Q: What does an ML model of a learned potential give for Ga–Sb–Te–S glass (10 at.% Ga, 11 at.% Sb, 42 at.% Te and 37 at.% S)?
A: The density is 4.76 g/cm³.

Q: What does an ML model of a learned potential give for TaMgSrSiOx glass (Ta:Mg:Sr:Si = 45:32:14:9)?
A: The density is 5.70 g/cm³.